Estimates for ideal, clean interfaces

cubic Nb(110)/cubic Rb3AuO(110) stack by ML-estimated r2SCAN+rVV10 (remark: this method failed a lab check: work of separation) → work of separation 0.3 J/m^2
cubic Al(100)/tetragonal ZnIn2Te4(001) stack by ML-estimated r2SCAN+rVV10 (remark: this method failed a lab check: work of separation) → work of separation 0.7 J/m^2
cubic LaCd(110)/monoclinic Ni5Ge3(110) stack by ML-estimated r2SCAN+rVV10 → work of separation 2.8 J/m^2
tetragonal Sn(101)/orthorhombic LaBO3(011) stack by ML-estimated r2SCAN+rVV10 (remark: this method failed a lab check: work of separation) → work of separation 0.5 J/m^2
hexagonal Ru(0001)/tetragonal SrHBr(001) stack by ML-estimated r2SCAN+rVV10 (remark: this method failed a lab check: work of separation) → work of separation 0.6 J/m^2
trigonal La2O3(0001)/cubic BAs(110) stack by ML-estimated r2SCAN+rVV10 → work of separation 1.3 J/m^2
tetragonal Ta3B2(110)/tetragonal Hf2Ge(101) stack by ML-estimated r2SCAN+rVV10 → work of separation 4.4 J/m^2
Pm-3m NbO(100) on P6/mmm ZrB2(10-11) by ML-estimated r2SCAN+rVV10 → work of separation 3.9 J/m^2